Estimates, from a fitted model

For each compound: ML-estimated enthalpy of formation ΔH_f [eV/atom]; ML-estimated bulk modulus [GPa]; ML-estimated Debye characteristic temperature [kelvin]
Eu0.3La0.7O0.96: -3.16 117 346
LiIn$_2$Cu$_2$Te$_4$: -0.45 35.9 199
PrZrSe: -1.42 79 239
AsF3: -2.19 9.1 186
La$_3$Ge$_2$Ru: -0.77 64 210
TiMn$_3$: -0.23 121 439
NdB5: -0.52 171 713
Co2S3: -0.53 104 454
MgH$_4$(BrO)$_2$: -1.36 21.4 259
ZrC$_{0.8}$O$_{0.2}$: -1.51 219 654
LiBrO3: -0.74 30.4 322
KCoBr$_4$: -1.10 12.4 130
Ni$_5$B$_3$: -0.29 231 526
BaCd$_{13}$: -0.12 46.4 199
H$_3$Tm: -0.63 91 426
ScSeCl: -2.13 29.7 248
Au$_{0.95}$Pd$_{0.05}$: 0.00 175 171
Nb0.762B1.88Al0.12: -0.67 259 838
La$_{1.8}$Sr$_{0.2}$C$_{2.949}$: -0.33 84 329